A fitted model's guesses for real and hypothetical materials (not calculations).

Crystal	Space group	Case	Theory	Work function [eV]
PdGa$_{2}$	Cmce	(110) facet	ML-r2SCAN	4.5